Estimates for ideal, clean interfaces

- P4/nmm SnO(001) on I4/mmm Sr2TiO4(001): estimated r2SCAN+rVV10 work of separation W$_{sep}$ 0.4 J m⁻²
- HfPdSn (110) with a CuInTe$_2$ (110) overlayer: estimated r2SCAN+rVV10 work of separation W$_{sep}$ 2.1 J m⁻²